| compound | space group | theory | direct optical absorption coefficient α at λ = 589 nm [per μm] |
|---|---|---|---|
| Rb2PdS2 | Immm, No. 71 | ML-r2SCAN shifted to the HSE06 gap | 0.0 |
| HfTcBr3Cl4 | P21/c | ML-r2SCAN+rVV10 shifted to the HSE06 gap | 0.3 |
| BeSiS3 | C2221, No. 20 | ML-r2SCAN shifted to the HSE06 gap | 0.0 |
| ZnCrO4 | Cmcm, No. 63 | ML-r2SCAN shifted to the HSE06 gap | 0.0 |
| NaBaBr3 | Pnma, No. 62 | ML-r2SCAN+rVV10 shifted to the HSE06 gap | 0.0 |
| Rb3SiS3 | C2/m, No. 12 | ML-r2SCAN+rVV10 shifted to the HSE06 gap | 0.0 |
| Ba14Sb2Te3Se19 | Cmc21 | ML-r2SCAN+rVV10 shifted to the HSE06 gap | 7.0 |
| B2H8Cl6CuNZr | P21/c, No. 14 | ML-r2SCAN+rVV10 shifted to the HSE06 gap | 0.0 |
| MgCo2Fe3Sb(PO4)6 | P1 | ML-r2SCAN+U shifted to the HSE06 gap | 0.0 |
| NaYCl4 | P2/c, No. 13 | ML-r2SCAN+rVV10 shifted to the HSE06 gap | 0.0 |
| Ba2LaGaTe5 | P-1, No. 2 | ML-r2SCAN+rVV10 shifted to the HSE06 gap | 1.1 |
| HgZn2Se3 | Cc, No. 9 | ML-r2SCAN+rVV10 shifted to the HSE06 gap | 5.5 |